Surrogate-model predictions

polar orthorhombic HfO2, Sn on Hf's site next to interstitial F / surrogate HSE06 / reaction energy gain for Sn_Hf(-2) + F_i(-1) → Sn_Hf–F_i(-3) 0.3 eV